# Approximate values from a learned model for real and hypothetical materials (not first-principles results)

ML-r2SCAN+rVV10 run on Sn5S7 (space group C2/m, no. 12) finished: shear elastic modulus = 17.1 GPa
ML-r2SCAN run on LaGa2As2 (space group P63/mmc) finished: shear elastic modulus = 39.0 GPa
ML-r2SCAN run on BaMgFe4O8 (space group P2/c) finished: shear elastic modulus = 44.5 GPa
ML-r2SCAN+rVV10 run on BiZnRb2H (space group P21/m, no. 11) finished: shear elastic modulus = 9.2 GPa